Properties predicted by machine learning for known or invented materials (not simulated directly)

cubic lithium iodide (111) on cubic silver iodide (100) | ML-r2SCAN+rVV10 (remark: this method failed a lab check) | work of separation: 0.34 J/m²
trigonal BaMg2P2(0001) on cubic ScNiSb(110) | ML-r2SCAN+rVV10 (remark: this method failed a lab check) | work of separation: 1.28 J/m²
cubic FeNi3(100) on cubic beryllium selenide (100) | ML-r2SCAN+rVV10 (remark: this method failed a lab check) | work of separation: 2.00 J/m²
rhombohedral cesium dichloroiodide (10-11) on hexagonal titanium(0001) | ML-r2SCAN+rVV10 (remark: this method failed a lab check) | work of separation: 2.93 J/m²
cubic gallium phosphide (110) on cubic indium phosphide (110) | ML-r2SCAN+rVV10 (remark: this method failed a lab check) | work of separation: 1.42 J/m²
P-3m1 ZrS2(0001) on Fm-3m NbC(100) | ML-r2SCAN+rVV10 (remark: this method failed a lab check) | work of separation: 0.83 J/m²
monoclinic lanthanum oxyorthosilicate (10-1) on tetragonal copper gallium diselenide (110) | ML-r2SCAN+rVV10 (remark: this method failed a lab check) | work of separation: 0.81 J/m²
monoclinic CuAl(001) on cubic boron arsenide (111)A, lattice match 2 | ML-r2SCAN+rVV10 (remark: this method failed a lab check) | work of separation: 2.46 J/m²
P2/c ScNbO4(010) on I4/mmm ZrH2(112), fit 3 | ML-r2SCAN+rVV10 (remark: this method failed a lab check) | work of separation: 1.81 J/m²
cubic niobium(110) on cubic neodymium hexaboride (111) | ML-r2SCAN+rVV10 (remark: this method failed a lab check) | work of separation: 3.38 J/m²
cubic nickel disilicide (111) on tetragonal niobium arsenide (103) | ML-r2SCAN+rVV10 (remark: this method failed a lab check) | work of separation: 1.66 J/m²
Pnnm PtGe2(110) on F-43m SiC(100) | ML-r2SCAN+rVV10 (remark: this method failed a lab check) | work of separation: 3.36 J/m²
hexagonal cobalt(10-10) on cubic yttrium phosphide (100) | ML-r2SCAN+rVV10 (remark: this method failed a lab check) | work of separation: 2.41 J/m²
P63mc AlN(10-10) on Fm-3m SnF3(110) | ML-r2SCAN+rVV10 (remark: this method failed a lab check) | work of separation: 1.72 J/m²
P63mc BeO(10-10) on P63/mmc WSe2(0001) | ML-r2SCAN+rVV10 (remark: this method failed a lab check) | work of separation: 0.36 J/m²
orthorhombic dicalcium germanide (100) on tetragonal copper dialuminide (110) | ML-r2SCAN+rVV10 (remark: this method failed a lab check) | work of separation: 1.65 J/m²
cubic PrHg(110) on cubic LaPt2(110) | ML-r2SCAN+rVV10 (remark: this method failed a lab check) | work of separation: 2.61 J/m²
Fm-3m Au(100) on P63/mmc Cd(0001) | ML-r2SCAN+rVV10 (remark: this method failed a lab check) | work of separation: 1.88 J/m²
tetragonal Mn2Au(001) on rhombohedral KLaO2(0001) | ML-r2SCAN+rVV10 (remark: this method failed a lab check) | work of separation: 0.33 J/m²
cubic lanthanum hexaboride (111) on rhombohedral alumina(0001) | ML-r2SCAN+rVV10 (remark: this method failed a lab check) | work of separation: 1.13 J/m²
hexagonal strontium(0001) on tetragonal molybdenum disilicide (001) | ML-r2SCAN+rVV10 (remark: this method failed a lab check) | work of separation: 2.26 J/m²
rhombohedral B13C2(0001) on cubic bismuth ruthenate (111) | ML-r2SCAN+rVV10 (remark: this method failed a lab check) | work of separation: 4.00 J/m²
trigonal ditantalum nitride (10-10) on orthorhombic distrontium silicide (001) | ML-r2SCAN+rVV10 (remark: this method failed a lab check) | work of separation: 2.07 J/m²
rhombohedral RbLuO2(0001) on trigonal gallium arsenate (0001) | ML-r2SCAN+rVV10 (remark: this method failed a lab check) | work of separation: 0.94 J/m²